# Predictions of a model fitted to DFT for materials that may not exist (not calculations)

[ML-r2SCAN meta-GGA] Hf2Zr12SnAu2N4 (Pmmm): hyperbolic spectral bandwidth Δ(ħω) = 0.00 eV
[ML-r2SCAN meta-GGA] Ni4P2Tb (P4_2/mnm, no. 136): hyperbolic spectral bandwidth Δ(ħω) = 0.00 eV
[ML-r2SCAN meta-GGA] Mn3Rh (Cmcm, no. 63): hyperbolic spectral bandwidth Δ(ħω) = 0.00 eV
[ML-r2SCAN meta-GGA] GaSn2Sr3 (C2/c, no. 15): hyperbolic spectral bandwidth Δ(ħω) = 0.11 eV
[ML-r2SCAN meta-GGA] Al6NbNi (P4/mmm, no. 123): hyperbolic spectral bandwidth Δ(ħω) = 0.00 eV
[ML-r2SCAN meta-GGA] NbRh3V2 (P4/mmm, no. 123): hyperbolic spectral bandwidth Δ(ħω) = 0.00 eV
[ML-r2SCAN meta-GGA] Y16Ti7CrAg16 (I4/mmm): hyperbolic spectral bandwidth Δ(ħω) = 0.00 eV
[ML-r2SCAN meta-GGA] In4Ir3La (P4/mmm, no. 123): hyperbolic spectral bandwidth Δ(ħω) = 0.00 eV
[ML-r2SCAN meta-GGA] Nb2Pt5Rh5 (P-3m1, no. 164): hyperbolic spectral bandwidth Δ(ħω) = 0.00 eV
[ML-r2SCAN meta-GGA] CaSb (Cmcm, no. 63): hyperbolic spectral bandwidth Δ(ħω) = 0.92 eV
[ML-r2SCAN meta-GGA] InTiZn2 (P6_3/mmc, no. 194): hyperbolic spectral bandwidth Δ(ħω) = 0.00 eV
[ML-r2SCAN meta-GGA] BaZn11Zr (C2/m, no. 12): hyperbolic spectral bandwidth Δ(ħω) = 0.00 eV
[ML-r²SCAN+rVV10] BiLu4Sb2Se (P2/m, no. 10): hyperbolic spectral bandwidth Δ(ħω) = 0.00 eV
[ML-r2SCAN meta-GGA] Ga2Ni12Pd4Zn9 (P-6, no. 174): hyperbolic spectral bandwidth Δ(ħω) = 0.00 eV
[ML-r2SCAN meta-GGA] Mg2Co4PtGe3 (P-4m2): hyperbolic spectral bandwidth Δ(ħω) = 0.00 eV
[ML-r2SCAN meta-GGA] Ag5Ti6 (C2/m, no. 12): hyperbolic spectral bandwidth Δ(ħω) = 0.00 eV
[ML-r2SCAN meta-GGA] AgAsRu (P4/nmm, no. 129): hyperbolic spectral bandwidth Δ(ħω) = 0.00 eV
[ML-r2SCAN meta-GGA] Hf4GeC2As (P-6m2): hyperbolic spectral bandwidth Δ(ħω) = 0.00 eV
[ML-r2SCAN meta-GGA] Hf2Co5Mg (I4): hyperbolic spectral bandwidth Δ(ħω) = 0.00 eV
[ML-r²SCAN+rVV10] SrPdBi2 (Cmmm): hyperbolic spectral bandwidth Δ(ħω) = 0.00 eV
[ML-r2SCAN meta-GGA] As2AuTa (P4/mmm, no. 123): hyperbolic spectral bandwidth Δ(ħω) = 0.00 eV
[ML-r2SCAN meta-GGA] AuCaSn2 (Cmcm, no. 63): hyperbolic spectral bandwidth Δ(ħω) = 0.00 eV
[ML-r2SCAN meta-GGA] C2PSTa4 (P-6m2, no. 187): hyperbolic spectral bandwidth Δ(ħω) = 0.00 eV
[ML-r2SCAN meta-GGA] Sc10Ga3Sb3 (Pmm2): hyperbolic spectral bandwidth Δ(ħω) = 0.00 eV